Machine-learning estimates, not calculations

Compound & Functional & Remark & Work of separation [J/m²] \\
\hline
rhombohedral KLaTe2 (0001) on cubic PbTe (111) & ML-r2SCAN+rVV10 & - & 0.84 \\
Pm-3m LaPd3(100) on I4/mcm V5Si3(100) & ML-r2SCAN+rVV10 & - & 4.17 \\
cubic Yb (100) on hexagonal Ti2AlC (0001) & ML-r2SCAN+rVV10 & - & 2.27 \\
cubic AlSb (111)B on rhombohedral Ga2O3 (0001) & ML-r2SCAN+rVV10 & - & 1.37 \\
hexagonal Ru (0001) on tetragonal W5Si3 (101) & ML-r2SCAN+rVV10 & - & 5.38 \\
monoclinic Nb2O5 (100) on hexagonal BaNiO3 (10-10) & ML-r2SCAN+rVV10 & - & 0.86 \\
Fm-3m TaN(100) on Pm-3m Na3OCl(110) & ML-r2SCAN+rVV10 & this method failed a lab check: work of separation & 0.4 \\
orthorhombic PtSi (100) on cubic ZrO2 (111) & ML-r2SCAN+rVV10 & this method failed a lab check: work of separation & 1.84 \\
P63/mmc Zr(10-10) on Pnma NiSi(011) & ML-r2SCAN+rVV10 & - & 5.07 \\
hexagonal Os (10-10) on orthorhombic Pd3Te2 (110) & ML-r2SCAN+rVV10 & - & 3.25 \\
orthorhombic TiSi (110) on hexagonal AlB2 (0001) & ML-r2SCAN+rVV10 & - & 2.75 \\
cubic ScNi2 (100) on tetragonal Nb4N5 (001) & ML-r2SCAN+rVV10 & - & 3.7 \\
Fm-3m Cu(111) on P63/mmc Na3P(10-10) & ML-r2SCAN+rVV10 & this method failed a lab check: work of separation & 0.93 \\
cubic ScRh3 (100) on orthorhombic CaTiO3 (010) & ML-r2SCAN+rVV10 & this method failed a lab check: work of separation & 2.59 \\
Fd-3m LuIr2(100) on F-43m BN(100) & ML-r2SCAN+rVV10 & this method failed a lab check: work of separation & 3.72 \\
I41/amd YVO4(100) on P-3m1 Ge2As2Te5(0001) & ML-r2SCAN+rVV10 & - & 0.34 \\